Surrogate-model predictions

formula  theory  remark  work of separation W_sep [J m-2]
Fm-3m LaMg3(110) on Im-3 CoSb3(110)  estimated r²SCAN+rVV10  this method failed a lab check: work of separation  2.11
Fm-3m Co2MnSi(111) on Im-3m Na(110)  estimated r²SCAN+rVV10  -  1.61
hexagonal Cd (0001)/cubic ZrMo₂ (110) interface  estimated r²SCAN+rVV10  -  2.77
P-3m1 Ni2In3(01-11) on Fm-3m Co(110)  estimated r²SCAN+rVV10  -  2.7
hexagonal Tc (0001)/cubic SrMg (100) interface  estimated r²SCAN+rVV10  -  2.43
cubic NiAl (110)/cubic LaH₂ (111) interface  estimated r²SCAN+rVV10  -  1.79
monoclinic NbSe₃ (001)/half-Heusler ZrCoBi (110) interface  estimated r²SCAN+rVV10  this method failed a lab check: work of separation  1.4
orthorhombic BaPd (010)/tetragonal Mo₅Si₃ (110) interface  estimated r²SCAN+rVV10  -  1.8
C15 LuIr₂ (110)/hexagonal Ti₂InN (0001) interface  estimated r²SCAN+rVV10  -  5.15
cubic PbSe (110)/cubic Bi₂Sn₂O₇ (110) interface  estimated r²SCAN+rVV10  -  0.41
orthorhombic Ba₂ZnAs₂ (010)/antifluorite Na₂O (111) interface  estimated r²SCAN+rVV10  -  0.45
hexagonal Co (0001)/MAX-phase Ti₂GaN (0001) interface  estimated r²SCAN+rVV10  -  5.28
monoclinic TaAs₂ (20-1)/trigonal La₂O₂Se (0001) interface  estimated r²SCAN+rVV10  this method failed a lab check: work of separation  0.92
fcc Pt (110)/hexagonal Ti₂InN (0001) interface  estimated r²SCAN+rVV10  -  6.27
B2 TiRe (110)/rhombohedral Bi (01-15) interface  estimated r²SCAN+rVV10  -  2.61
Im-3m Nb(111) on C2/m TiO(20-1)  estimated r²SCAN+rVV10  -  2.62
P4/mbm Hf3Si2(110) on Cmcm VB(010)  estimated r²SCAN+rVV10  -  5.13
cubic LaRu₂ (111)/rhombohedral Ti₅Al₂C₃ (0001) interface  estimated r²SCAN+rVV10  -  3.01
hexagonal LaZn₅ (10-10)/trigonal Ti₂O (01-11) interface  estimated r²SCAN+rVV10  -  2.53
rhombohedral RbHoSe₂ (11-20)/cubic KZnF₃ (100) interface  estimated r²SCAN+rVV10  -  0.89
CsCl-type TbZn (110)/tetragonal TiAl₃ (101) interface  estimated r²SCAN+rVV10  -  2.66
R-3m B13C2(0001) on Fm-3m LaS(100)  estimated r²SCAN+rVV10  -  1.89
tetragonal V₃B₂ (201)/α-Ge₃N₄ (10-10) interface  estimated r²SCAN+rVV10  this method failed a lab check: work of separation  2.98
cubic HfRu (111)/hexagonal Sm (0001) interface  estimated r²SCAN+rVV10  -  3.76